A fitted model's guesses (not first-principles results):

cubic Cs2KPuCl6 [Fm-3m] was studied in ML-r²SCAN+rVV10, where its formation energy equals -2.41 eV per atom.
Within ML-r²SCAN+rVV10, monoclinic BiMnSe2I [C2/m] is found to have an electron effective mass of 0.41 electron masses.
Within ML-r²SCAN, the (1 -2 1) surface of triclinic C9H14Cl4 [P-1] is found to have a surface energy of 0.03 J/m².
Within ML-r²SCAN with HSE06 band edges, TaIr on GaAs(110) (remark: this method failed a lab check) is found to have an electron barrier of 0.50 eV.
Within ML-r²SCAN, monoclinic La6CoGa2O [P2_1/c] is found to have a plasma frequency of 1.79 eV.
Within ML-r²SCAN+U, Li4SO5 [P-1] is found to have a shear modulus of 38.0 GPa.
Within ML-r²SCAN+rVV10, YPt3(100) on a TiSb2(110) substrate (remark: this method failed a lab check) is found to have a work of separation of 3.68 J/m².
orthorhombic K2RbTa3P6O24 [Pmc2_1] was studied in ML-r²SCAN, where its static dielectric constant equals 9.7.
Within ML-HSE06, Na(O2)Cl2 [P-1] is found to have a predicted band gap of 2.10 eV.
Ba3ZnW2O9 [C2] was studied in ML-r²SCAN+U, where its shear modulus equals 66 GPa.
Within ML-r²SCAN, monoclinic V3MnFe [C2/m] is found to have a plasma frequency of 3.67 eV.
The (1 0 0) surface of monoclinic iron metagermanate (FeGeO3) [C2/m] was studied in ML-r²SCAN, where its work function equals 4.36 eV.
Nb2Se3 on GaAs(001) was studied in ML-r²SCAN with HSE06 band edges (remark: this method failed a lab check), where its electron barrier equals 0.84 eV.
TaSb2(001) on a Sb2Te3(0001) substrate was studied in ML-r²SCAN+rVV10 (remark: this method failed a lab check), where its work of separation equals 1.36 J/m².
Within ML-r²SCAN, the neutral oxygen vacancy in monoclinic CsZn4(BO3)3 [P2/c] (O-rich conditions) is found to have a formation energy of 5.00 eV.
Within ML-r²SCAN+rVV10, triclinic Rb4Ge2Sb2OS7Br2 [P1] is found to have a shear modulus of 7.7 GPa.
Interstitial silver (Ag_i) diffusion in orthorhombic AgZn2GaS4 [Pmn2_1] (ion charge: 1, path: the easiest) was studied in ML-r²SCAN on a learned potential's paths, where its migration barrier equals 0.19 eV.
a film of cubic CdS(111)A on cubic CdSe(111)A was studied in ML-r²SCAN+rVV10 with HSE06 band edges, where its valence offset (film less substrate) equals -0.40 eV.
tetragonal AgMgGaS3 [I4_1/a] was studied in ML-r²SCAN, where its mean lattice thermal conductivity with one isotope of each element at 300 K by the Boltzmann equation in r2SCAN equals 0.95 W/(m K).
Mn2Fe6N9H [R3m] was studied in ML-r²SCAN, where its formation energy equals -0.14 eV per atom.
Within ML-r²SCANh, monoclinic InGaRh6S9O3 [Cc] is found to have a static dielectric constant of 14.8.
The (02-21) surface of rhombohedral Ca3La4Si4S5 [R-3m] was studied in ML-r²SCAN, where its surface energy equals 0.80 J/m².
tetragonal MgSc2SnN4 [I-42m] was studied in ML-r²SCAN, where its mean lattice thermal conductivity with one isotope of each element at 300 K by the Boltzmann equation in r2SCAN equals 47 W/(m K).
Within ML-r²SCAN on a learned potential's paths, vacancy-mediated oxygen self-diffusion in monoclinic C2H4O2SeS [Pc] (ion charge: -2, path: the easiest) is found to have a migration barrier of 0.86 eV.